At the ML-r²SCAN+rVV10 level, MgIr₂S₄ (Fd3̄m) shows an isotopically pure average lattice thermal conductivity at room temperature (r2SCAN, BTE) of 27.3 W m-1 K-1.
At the ML-r2SCAN level, Lu3Al2B3O12 (Ia-3d) (at 300 K) shows a κ_lat without phonon-isotope scattering of 7.8 W m-1 K-1.
According to ML-r2SCAN, π-erbium borate (T = 300 K) has a κ_lat without phonon-isotope scattering of 6.0 W m-1 K-1.
According to ML-r2SCAN, Sr₃Rh(CN)₃ (P6₃/m) (T = 300 K) has a κ_lat without phonon-isotope scattering of 1.62 W m-1 K-1.
According to ML-r2SCAN, Y₂O₂Se (yttrium oxyselenide) (P3̄m1) (T = 300 K) has a κ_lat without phonon-isotope scattering of 16.0 W m-1 K-1.
According to ML-r²SCAN+U, Ba2InAlO6 (Cmcm) (at 300 K) has a κ_lat without phonon-isotope scattering of 2.59 W m-1 K-1.
According to ML-r2SCAN, SrLaAlTiO₆ (P4mm) (T = 300 K) has a κ_lat without phonon-isotope scattering of 7.1 W m-1 K-1.
According to ML-r²SCAN+rVV10, Cd₂SeS (Pna2₁) (T = 300 K) has a κ_lat without phonon-isotope scattering of 5.6 W m-1 K-1.
According to ML-r2SCAN, As2Sn3O8 (C2/m) has an isotopically pure average lattice thermal conductivity at room temperature (r2SCAN, BTE) of 2.23 W m-1 K-1.
At the ML-r²SCAN+rVV10 level, Ca₄ZnO₅ (I4/m) (temperature: 300) shows an isotopically pure average lattice thermal conductivity at room temperature (r2SCAN, BTE) of 3.16 W m-1 K-1.
At the ML-r²SCAN+U level, NaVO₂ (C2/m) (T = 300 K) shows a κ_lat without phonon-isotope scattering of 16.2 W m-1 K-1.
At the ML-r²SCAN+rVV10 level, SrBe2As2 (P3) (temperature: 300) shows an isotopically pure average lattice thermal conductivity at room temperature (r2SCAN, BTE) of 12.0 W m-1 K-1.
At the ML-r2SCAN level, Si(PaO4)F (C2/c) (at 300 K) shows a κ_lat without phonon-isotope scattering of 3.9 W m-1 K-1.
According to ML-r2SCAN, Ba₂Pb₃O₅ (Pm3̄n) has an isotopically pure average lattice thermal conductivity at room temperature (r2SCAN, BTE) of 1.44 W m-1 K-1.
According to ML-r2SCAN, PtSi₃C₄ (Pmn2₁) (temperature: 300) has an isotopically pure average lattice thermal conductivity at room temperature (r2SCAN, BTE) of 83 W m-1 K-1.
At the ML-r²SCAN+rVV10 level, Mg2CdZn2Se5 (I-4m2) shows an isotopically pure average lattice thermal conductivity at room temperature (r2SCAN, BTE) of 7.0 W m-1 K-1.